# ML estimates

According to ML-r2SCAN with HSE06 band edges, a Cd-on-Ag substitution in Ag2BeSiSe4 (I-42m, #121) (remark: further charges may be stable) has a (0/-) defect level above the top of the valence band of 1.8 eV.
According to ML-r2SCAN+rVV10, potassium trithiotellurite (Pnma, #62) has a hole mass of 2.7 m₀.